formula & symmetry & functional & mean sound speed [km/s] \\
\hline
Ti2Ni12P7 & P-6 & ML-r²SCAN & 3.68 \\
Cs6Rb2Ru7Rh21 & Cmcm & ML-r²SCAN & 1.82 \\
Ti3Ga2Co3GeMo3 & R-3m & ML-r²SCAN & 3.80 \\
Sc2(CN2)3 & R-3c & ML-r²SCAN & 4.06 \\
PrZn4Al8 & P2/c & ML-r²SCAN & 3.05 \\
NbNiPd6 & Fmmm & ML-r²SCAN & 2.86 \\
Ba9Sr6B10O30 & C2/c & ML-r²SCAN & 3.01 \\
Rb2U3O8(PbO3)2 & P-1 & ML-r²SCAN & 1.94 \\
Zr2AuBBi & P63/mmc & ML-r²SCAN & 2.47 \\
TiNbAl6Ni8 & P-3m1 & ML-r²SCAN & 3.69 \\
Zn2InO4 & I41/a & ML-r²SCAN & 3.03 \\
SrNiIrAl5 & Imm2 & ML-r²SCAN & 3.40 \\
Nd2ZnGe2O8 & I-4 & ML-r²SCAN & 2.97 \\
Sr2PdAl3 & P63/mmc & ML-r²SCAN & 3.25 \\
Mg4Zn3Ga2Au27 & P4/m & ML-r²SCAN & 1.32 \\
Sc6SiAg2HgTe2S11 & Pc & ML-r2SCAN+rVV10 & 2.63 \\